Estimates, from a fitted model

# ML-estimated bulk modulus K [GPa]; ML-estimated heat conductivity [W m⁻¹ K⁻¹]; ML-estimated formation enthalpy [eV atom⁻¹]
Ta0.01Nb3.99B3C2 is 296 42 -0.77
Co0.7912Fe0.0688Te is 64 4.6 -0.19
Cu0.481Fe2.314Bi0.2O4 (Fd-3m, #227) is 178 4.6 -1.55
Bi0.2Ir0.8O2 is 245 24 -0.89
Cu0.05Au0.95 is 174 230 0.02
MgNi2Sc is 103 53 -0.35
Ti0.88Ce0.12O2 is 177 3.8 -3.33
GdAlSe3O9 is 52 2.0 -1.97
Sn6BiC3S5 is 34.9 1.4 -0.14
Rb(FeS3)4 is 40.6 3.6 -0.54
Ca0.873Cd0.097Ti0.52Si1.5Se5 is 37.8 0.74 -1.02
Nb2Ga19.19P1.01 is 80 12 -0.19
La0.96In0.75Sr0.25O3 is 147 2.2 -3.00
NB3 is 181 66 -0.51
Se0.92Te0.08 is 15.9 1.0 0.02
Nb0.1Ta4.9Ge3 is 208 9 -0.40
Rb0.5K0.5N3 is 18.7 1.7 0.00
Al1.72Ga0.28O3 is 240 11 -3.31
PbYO2I is 47.0 1.5 -2.33
LaV2 is 68 7.0 0.10
PrPbClO2 is 62 1.4 -2.53
Sn2TeSe (R3m, #160) is 38.8 0.8 -0.37
Al1.002Fe0.0028Mn0.0002HO2 is 151 11 -2.60
Yb11Mg3C8 is 79 5.5 -0.38